monoclinic Ca20Te2As5Se3N5 in Cm, monoclinic | ML-r2SCAN | r2SCAN high-frequency relative permittivity 6.52
trigonal rubidium iron molybdate in P-3m1, trigonal | ML-HSE06 | high-frequency dielectric constant ε∞ 3.19
monoclinic manganese metavanadate in C2/m, monoclinic | ML-HSE06, on the structure from r²SCAN+U | high-frequency dielectric constant ε∞ 5.43
triclinic Cu3Co3Mn8Sr2O24 in P-1, triclinic | ML-HSE06 | high-frequency dielectric constant ε∞ 6.39
orthorhombic Al2Ca3N4 in Pnma, orthorhombic | ML-HSEsol | high-frequency dielectric constant ε∞ 4.79
orthorhombic ScAlSe3 in Pnma, orthorhombic | ML-r2SCAN | r2SCAN high-frequency relative permittivity 5.90
LiAlO2 in P41212 | ML-HSE06 | high-frequency dielectric constant ε∞ 2.52
triclinic TiWTa3O12 in P1, triclinic | ML-HSE06 | high-frequency dielectric constant ε∞ 4.89
triclinic V2CoMgO7 in P-1, triclinic | ML-r²SCAN+U and HSE06 | high-frequency dielectric constant ε∞ 4.25
monoclinic AgScS2O8 in C2/m, monoclinic | ML-HSE06 | high-frequency dielectric constant ε∞ 2.69
orthorhombic cadmium bromide in Pnnm, orthorhombic | ML-r²SCAN+U+rVV10 and HSE06 | high-frequency dielectric constant ε∞ 3.91
triclinic ScKHBP2Se9 in P-1, triclinic | ML-r2SCAN | r2SCAN high-frequency relative permittivity 5.47
monoclinic Mn3GaTl9O12 in Cm, monoclinic | ML-r2SCAN | r2SCAN high-frequency relative permittivity 6.50
triclinic NbNaK6TeSe5 in P-1, triclinic | ML-r2SCAN | r2SCAN high-frequency relative permittivity 3.80
monoclinic W3Ca2O8 in Cm, monoclinic | ML-r²SCAN+U | high-frequency dielectric constant ε∞ 5.31
monoclinic Al5KS8 in C2/m, monoclinic | ML-r2SCAN | r2SCAN high-frequency relative permittivity 5.26
tetragonal BiYPrBrO4 in P4/mmm, tetragonal | ML-r2SCAN | high-frequency dielectric constant ε∞ 4.94
rhombohedral scandium sulfate in R-3, rhombohedral | ML-HSE06 | high-frequency dielectric constant ε∞ 2.52
monoclinic SnTeS4 in C2/m, monoclinic | ML-r2SCAN | high-frequency dielectric constant ε∞ 10.3
Cs2RbSbF6 in Imm2 | ML-r²SCAN+U and HSE06 | high-frequency dielectric constant ε∞ 2.22
ZnSn2F12 in P-1 | ML-HSE06 | high-frequency dielectric constant ε∞ 2.26
triclinic In4Sn7Cd3Se15 in P1, triclinic | ML-r2SCAN | r2SCAN high-frequency relative permittivity 10.7
monoclinic CdNa2GeO4 in Pc, monoclinic | ML-r2SCAN | r2SCAN high-frequency relative permittivity 2.97
trigonal CaNa2O2 in P-3m1, trigonal | ML-HSE06 | high-frequency dielectric constant ε∞ 2.90